Machine-learning estimates, not calculations

La(001) on KMgF3(110) by ML-r2SCAN+rVV10 (remark: this method failed a lab check: a work of adhesion's change between two substrates) => reversible work per unit area to separate the interface into two free surfaces 0.68 J/m2
Tl(0001) on Ti-terminated Ti2SnC(0001) by ML-r2SCAN+rVV10 (remark: this method has passed no lab check, and failed one on pairs that react) => reversible work per unit area to separate the interface into two free surfaces 2.32 J/m2
CuPd(110) on Ti2N(101) by ML-r2SCAN+rVV10 (remark: this method has passed no lab check, and failed one on pairs that react) => reversible work per unit area to separate the interface into two free surfaces 3.47 J/m2
NdSe2(100) with a SiC(110) [F-43m] overlayer by ML-r2SCAN+rVV10 => work per unit area to separate the interface into two free surfaces 1.33 J/m2
LiTl(111) with a NbAs(001) overlayer by ML-r2SCAN+rVV10 => work per unit area to separate the interface into two free surfaces 2.28 J/m2
Ca2Ge(001) with a Rh(111) overlayer by ML-r2SCAN+rVV10 (remark: this method failed a lab check: work of separation) => work per unit area to separate the interface into two free surfaces 2.68 J/m2
Gd3BiO3(20-1) with a hexagonal YSi2(10-11) overlayer by ML-r2SCAN+rVV10 (remark: this method failed a lab check: work of separation) => work per unit area to separate the interface into two free surfaces 1.46 J/m2
cubic GaN(110) with a NdRhO3(100) overlayer by ML-r2SCAN+rVV10 => work per unit area to separate the interface into two free surfaces 2.45 J/m2
Cu3TaS4(100) with a PaN(100) overlayer by ML-r2SCAN+rVV10 (remark: this method failed a lab check: work of separation) => work per unit area to separate the interface into two free surfaces 1.72 J/m2
Er2O2Se(0001) with a ferroelectric orthorhombic HfO2(100) overlayer by ML-r2SCAN+rVV10 => work per unit area to separate the interface into two free surfaces 1.4 J/m2
Fd-3m ZrMo2(111) on I4/mmm WSi2(110) by ML-r2SCAN+rVV10 => work per unit area to separate the interface into two free surfaces 4.84 J/m2
TiAl(101) on Ga-terminated Ti2GaC(0001) by ML-r2SCAN+rVV10 (remark: this method has passed no lab check, and failed one on pairs that react) => reversible work per unit area to separate the interface into two free surfaces 3.27 J/m2
Ta4N5(001) with a Dy(10-11) overlayer by ML-r2SCAN+rVV10 => work per unit area to separate the interface into two free surfaces 3.01 J/m2
TaAs(103) with a CrB4(100) overlayer by ML-r2SCAN+rVV10 => work per unit area to separate the interface into two free surfaces 3.31 J/m2
GaP(111)A with an AlTi4N3(0001) overlayer by ML-r2SCAN+rVV10 (remark: this method failed a lab check: work of separation) => work per unit area to separate the interface into two free surfaces 3.13 J/m2
Pnma Pd3B(001) on Cmce BaSiN2(010) by ML-r2SCAN+rVV10 (remark: this method failed a lab check: work of separation) => work per unit area to separate the interface into two free surfaces 1.05 J/m2
BaNb4O6(001) with a Mo2N(001) overlayer by ML-r2SCAN+rVV10 => work per unit area to separate the interface into two free surfaces 3.02 J/m2
P42/mnm TaO2(110) on P63/mmc Ho(10-11) by ML-r2SCAN+rVV10 => work per unit area to separate the interface into two free surfaces 3.28 J/m2
P63/mmc Pt2B(0001) on P6/mmm YGa2(10-11) by ML-r2SCAN+rVV10 => work per unit area to separate the interface into two free surfaces 3.39 J/m2
SrN6(113) with a TaS2(0001) overlayer by ML-r2SCAN+rVV10 (remark: this method failed a lab check: work of separation) => work per unit area to separate the interface into two free surfaces 0.33 J/m2
HoRh(100) with a Ti(10-10) overlayer by ML-r2SCAN+rVV10 => work per unit area to separate the interface into two free surfaces 4.67 J/m2
Nd2O2S(0001) with a Nb(111) overlayer by ML-r2SCAN+rVV10 (remark: this method failed a lab check: work of separation) => work per unit area to separate the interface into two free surfaces 1.91 J/m2
Pm-3m Ni3Si(100) on P41212 TeO2(100) by ML-r2SCAN+rVV10 (remark: this method failed a lab check: work of separation) => work per unit area to separate the interface into two free surfaces 1.58 J/m2
SmSF(001) with a ZrPtGe(100) overlayer by ML-r2SCAN+rVV10 (remark: this method failed a lab check: work of separation) => work per unit area to separate the interface into two free surfaces 2.36 J/m2
ZnSnSb2(100) with a BiOI(001) overlayer by ML-r2SCAN+rVV10 => work per unit area to separate the interface into two free surfaces 0.15 J/m2
4H SiC(0001)A with a β-MoTe2(001) overlayer by ML-r2SCAN+rVV10 (remark: this method failed a lab check: work of separation) => work per unit area to separate the interface into two free surfaces 0.9 J/m2
Rb2HgO2(110) with an Au(110) overlayer by ML-r2SCAN+rVV10 (remark: this method failed a lab check: work of separation) => work per unit area to separate the interface into two free surfaces 0.7 J/m2
Ba4Sb2O(001) with a Tm(10-10) overlayer by ML-r2SCAN+rVV10 (remark: this method failed a lab check: work of separation) => work per unit area to separate the interface into two free surfaces 1.1 J/m2
P63/mmc AuSn(10-11) on Pnnm NiSb2(101) by ML-r2SCAN+rVV10 => work per unit area to separate the interface into two free surfaces 1.35 J/m2
Sc2S3(001) with a CuAlS2(110) overlayer by ML-r2SCAN+rVV10 => work per unit area to separate the interface into two free surfaces 1.33 J/m2
HfN(100) with a Zr5Te4(100) overlayer by ML-r2SCAN+rVV10 => work per unit area to separate the interface into two free surfaces 0.77 J/m2
Bi(0001) with a hexagonal YSi2(11-20) overlayer by ML-r2SCAN+rVV10 => work per unit area to separate the interface into two free surfaces 0.65 J/m2